{"formula": "I4_1/amd Sn (110)/Pnma TiSi (210)", "xc": "ML-r²SCAN+rVV10", "remark": "this method failed a lab check", "work of separation [J/m²]": 1.57}